Machine-learning estimates, not calculations

When trigonal SrMg2Sb2(10-11) covered by monoclinic TaSb2(20-1) is calculated with ML-estimated r2SCAN+rVV10 (remark: this method failed a lab check: work of separation), the work of interfacial separation is 0.7 J m-2.
We ran ML-estimated r2SCAN+rVV10 on Na(110) on KCl(001) (rock salt structure) (remark: this method failed a lab check: a work of adhesion's change between two substrates) and found that its work of separation (WoS) is 0.17 J m-2.
When Pm-3m FeRh(111) on Cmcm TaB(001) is calculated with ML-estimated r2SCAN+rVV10, the work of interfacial separation is 4.71 J m-2.
We ran ML-estimated r2SCAN+rVV10 on tetragonal TiGa3(001) covered by tetragonal NbRu(101) and found that its work of interfacial separation is 3.85 J m-2.
We ran ML-estimated r2SCAN+rVV10 on hexagonal CaIn2P2(10-10) covered by TiSi2(021) [Cmcm] (remark: this method failed a lab check: work of separation) and found that its work of interfacial separation is 1.02 J m-2.
We ran ML-estimated r2SCAN+rVV10 on P63/mcm Ti5Si3(0001) on R-3 BaSnF6(11-20) (remark: this method failed a lab check: work of separation) and found that its work of interfacial separation is 1.95 J m-2.
When cubic Co2FeSi(111) covered by tetragonal WSi2(110) is calculated with ML-estimated r2SCAN+rVV10, the work of interfacial separation is 4.61 J m-2.
We ran ML-estimated r2SCAN+rVV10 on cubic Ge(111) covered by tetragonal Cu2S(102) and found that its work of interfacial separation is 1.35 J m-2.
When tetragonal SnO2(110) covered by monoclinic HgCdO2(100) is calculated with ML-estimated r2SCAN+rVV10, the work of interfacial separation is 0.98 J m-2.
We ran ML-estimated r2SCAN+rVV10 on cubic K3OI(100) covered by cubic VIr3(100) (remark: this method failed a lab check: work of separation) and found that its work of interfacial separation is 2.35 J m-2.
We ran ML-estimated r2SCAN+rVV10 on Ti(0001) on PbWO4(101) (scheelite structure) (remark: this method failed a lab check: a work of adhesion's change between two substrates) and found that its work of separation (WoS) is 2.35 J m-2.
We ran ML-estimated r2SCAN+rVV10 on cubic VN(100) covered by cubic Pb(100) and found that its work of interfacial separation is 0.84 J m-2.
When tetragonal Cu2CdSnTe4(001) covered by cubic MgO(100) is calculated with ML-estimated r2SCAN+rVV10, the work of interfacial separation is 0.39 J m-2.
We ran ML-estimated r2SCAN+rVV10 on F-43m VFeSb(110) on P213 ZrOS(110) and found that its work of interfacial separation is 2.1 J m-2.
We ran ML-estimated r2SCAN+rVV10 on cubic LaZn(100) covered by hexagonal Zr5Si3(10-10) and found that its work of interfacial separation is 2.9 J m-2.
We ran ML-estimated r2SCAN+rVV10 on tetragonal LuVO4(110) covered by tetragonal TiAl3(101) (remark: this method failed a lab check: work of separation) and found that its work of interfacial separation is 1.92 J m-2.
We ran ML-estimated r2SCAN+rVV10 on cubic RbF(100) covered by cubic ScNiSb(110) and found that its work of interfacial separation is 0.61 J m-2.
When cubic MgCu2(100) covered by trigonal Ti2O(10-10) is calculated with ML-estimated r2SCAN+rVV10, the work of interfacial separation is 3.58 J m-2.
We ran ML-estimated r2SCAN+rVV10 on tetragonal HfGeO4(001) covered by cubic TbMg(100) (remark: this method failed a lab check: work of separation) and found that its work of interfacial separation is 3.15 J m-2.
When orthorhombic BaPd(010) covered by tetragonal MnPt(101) is calculated with ML-estimated r2SCAN+rVV10, the work of interfacial separation is 1.57 J m-2.
We ran ML-estimated r2SCAN+rVV10 on cubic TmIn3(100) covered by cubic CoSi2(111) and found that its work of interfacial separation is 2.39 J m-2.
We ran ML-estimated r2SCAN+rVV10 on cubic TbAs(100) covered by cubic Li(100) and found that its work of interfacial separation is 1.42 J m-2.
When I41/a BaMoO4(101) on Fm-3m RbI(110) is calculated with ML-estimated r2SCAN+rVV10, the work of interfacial separation is 0.45 J m-2.
We ran ML-estimated r2SCAN+rVV10 on tetragonal VNi3(001) covered by trigonal Co2AlSi2(0001) and found that its work of interfacial separation is 4.57 J m-2.